Task: estimate the ML-DFT (r2SCAN) result for AgAlCdSe₃ in P2₁/c.
Answer: E_f -0.69 eV atom⁻¹

Task: estimate the ML-DFT (r2SCAN) result for BaLiSb in Pnma (at T = 300 K).
Answer: lattice thermal conductivity without isotope scattering 2.15 W m⁻¹ K⁻¹

Q: What does ML-r2SCAN+rVV10 give for BaSrTi₂O₆(110) (I4mm) [perovskite (100)] on top of Ca₄P₂O(001) (I4/mmm) (remark: this method failed a lab check)?
A: The work of separation is 1.62 J m-2.

Task: estimate the ML-r2SCAN with HSE06 band edges result for a Co atom occupying a Mg lattice site in Mg₅S₄Se in I4/mmm (remark: further charges may be stable).
Answer: charge-state transition level (0/−1) referenced to the VBM 2.76 eV

Q: What does ML-DFT (r2SCAN) give for BF₇Pt in Pmn2₁?
A: The electron effective mass is 5.8 m0.

Q: What does ML-HSE06 + spin-orbit coupling give for the Ga₀.₅In₀.₅P–Ga₀.₁₂₅Al₀.₈₇₅As heterointerface on a (001) GaAs substrate (remark: this method failed a lab check)?
A: The VBM of In₀.₅Ga₀.₅P relative to Al₀.₈₇₅Ga₀.₁₂₅As is 0.01 eV.

Task: estimate the ML-DFT (r2SCAN) result for Zr2TaO4 in Fd-3m.
Answer: shear modulus μ 71 GPa

Task: estimate the ML-r2SCAN with HSE06's shift result for melt-quenched amorphous titanium-indium-tellurium (15 at.% Ti, 10 at.% In and 75 at.% Te) (remark: a learned potential made the glass; this method failed a lab check).
Answer: predicted Tauc gap 0.82 eV

Q: What does ML-DFT (r2SCAN) give for a Ti₃Lu gate on SiO₂ (remark: a learned potential made the glass)?
A: The work of separation with slabs frozen at the interface geometry is 3.34 J m-2.

Q: What does ML-optB86b-vdW give for I₂KNa₄P in R3̄m?
A: The E_f is -0.87 eV atom⁻¹.

Task: estimate the ML-DFT (r2SCAN) result for the (131) surface of Sr2In4Zn5 in Fmmm.
Answer: surface formation energy 0.66 J m-2

Task: estimate the ML-DFT (r2SCAN) result for CaEu₇Fe₂Ni₁₄O₂₄ in P3̄m1.
Answer: E_f -1.89 eV atom⁻¹